Surrogate-model predictions

{"compound": "film of R-3m PdCoO2(0001) on P6_422 TaSi2(10-10)", "method": "ML-predicted r2SCAN+rVV10", "W_sep [J m⁻²]": 5.1}
{"compound": "P42/mnm TiO2(100) on Fm-3m LiI(100)", "method": "ML-predicted r2SCAN+rVV10", "W_sep [J m⁻²]": 0.3}
{"compound": "film of Fm-3m Rb2S(110) on I4_1/a CaMoO4(001)", "method": "ML-predicted r2SCAN+rVV10", "W_sep [J m⁻²]": 0.5}
{"compound": "film of P6_3/mmc AuSn(10-11) on C2/c Ta2O5(111)", "method": "ML-predicted r2SCAN+rVV10", "remark": "this method failed a lab check: work of separation", "W_sep [J m⁻²]": 0.7}
{"compound": "film of Fm-3m NbC(100) on Fm-3m CaSe(100)", "method": "ML-predicted r2SCAN+rVV10", "remark": "this method failed a lab check: work of separation", "W_sep [J m⁻²]": 0.6}
{"compound": "film of I4/m Zr5Te4(110) on Fm-3m YSb(100)", "method": "ML-predicted r2SCAN+rVV10", "W_sep [J m⁻²]": 0.7}
{"compound": "film of Fm-3m Pd(110) on Fm-3m Co2MnSi(211)", "method": "ML-predicted r2SCAN+rVV10", "W_sep [J m⁻²]": 4.6}
{"compound": "I41/a SrAu2O4(110) on Pnma BaBr2(101)", "method": "ML-predicted r2SCAN+rVV10", "W_sep [J m⁻²]": 0.9}
{"compound": "Cu(001) on InTaO4(010) (wolframite structure)", "method": "ML-predicted r2SCAN+rVV10", "remark": "this method failed a lab check: a work of adhesion's change between two substrates", "W_sep [J m⁻²]": 1.5}
{"compound": "R-3 BaSnF6(11-20) on P-3m1 HfS2(0001)", "method": "ML-predicted r2SCAN+rVV10", "W_sep [J m⁻²]": 0.2}
{"compound": "film of P-4m2 Si3Ge(112) [diamond structure (110)] on Ia-3 Pr2O3(110)", "method": "ML-predicted r2SCAN+rVV10", "W_sep [J m⁻²]": 2}
{"compound": "Na(110) on B-ended Mo2B(001) (CuAl2 structure)", "method": "ML-predicted r2SCAN+rVV10", "remark": "this method has passed no lab check, and failed one on pairs that react", "W_sep [J m⁻²]": 1.6}
{"compound": "Ir(001)–SrF2(110) (fluorite type) interface", "method": "ML-predicted r2SCAN+rVV10", "remark": "this method failed a lab check: a work of adhesion's change between two substrates", "W_sep [J m⁻²]": 0.6}
{"compound": "RuAl(110)–GaN(10−10) (wurtzite type) interface", "method": "ML-predicted r2SCAN+rVV10", "remark": "this method failed its lab check", "W_sep [J m⁻²]": 2.4}
{"compound": "Cmcm BaPd(111) on Fm-3m Al(100)", "method": "ML-predicted r2SCAN+rVV10", "W_sep [J m⁻²]": 2}
{"compound": "film of Pmc2_1 ScAlN2(010) [wurtzite (10-10)] on P4_2/nmc HfO2(001)", "method": "ML-predicted r2SCAN+rVV10", "W_sep [J m⁻²]": 2.3}